Read every value below as a machine-learned estimate of what the stated method would give, not as a calculation or measurement. Some random noise has been added.

Q: What is the estimated r²SCAN segregation energy per atom (most stable interface position minus a position inside the semiconductor) for the Co_i defect at the interface of Nb on Ge (001) (remark: an idealized interface)? A: -2.28 eV.
Estimated HSE06 predicts the pairing energy (neutral pair from neutral constituents, positive = bound) for the (Bi_Ge–Br_O) defect complex in rutile germanium dioxide to be about 0.0 eV.
System: an interstitial Zn atom at the interface between NiGe and Ge (111) (remark: an idealized interface); functional: estimated r²SCAN; best-site segregation energy (interface minus semiconductor interior): -2.5 eV.
In the case of the C–Mo complex (C_O–Moᵢ) in A-La₂O₃, the binding energy (positive means attraction) for neutral defects from estimated HSE06 is 5.0 eV.
In the estimated HSE06 description of the complex formed by Ta at a substitutional site and interstitial vanadium in elemental silicon-I, the binding energy (positive if they attract) (between neutral defects) is 2.0 eV.
[estimated HSE06] The binding energy (positive if they attract) (between neutral defects) for the silicon–molybdenum complex (Si_Sb–Moᵢ) in GaSb-I is 1.00 eV.
For a system consisting of interstitial Ni where Ti2Ga3 meets Si (111) (remark: an idealized interface), the estimated r²SCAN segregation energy (energy change on moving the dopant from inside the semiconductor to its most stable interface site) is -1.8 eV.
[estimated r²SCAN] The relaxed work of adhesion for the Pt (001)/BiOCl (001) stack with Mn at an areal density of 6.6 nm^-2 between the layers (remark: not checked against measurements) is 0.8 J/m^2.
Density functional theory with estimated HSE06 puts the sequential binding energy (energy with which the preformed neutral cluster holds one further neutral interstitial) for the H interstitial attached to a single Sb3V defect in diamond-cubic Ge (Fd-3m) at 1.8 eV.
The table lists the estimated HSE06 pairing energy (energy cost of separating the pair) for neutral pair from neutral constituents for Fe on Ge's site next to Te on O's site in alpha-quartz GeO2 (P3121) as 1.63 eV.
Estimated HSE06 predicts the binding energy (neutral pair from neutral constituents, energy cost of separating the pair) for a Mg substitutional paired with Cl in an interstitial position (Mg<sub>Ge</sub>–Cl<sub>i</sub>) in α-Ge to be 1.9 eV.
Next is N on Si's site next to vanadium on Si's site in diamond cubic Si (Fd-3m), where estimated HSE06 puts the binding energy (positive if they attract) (between neutral defects) at 2.36 eV.
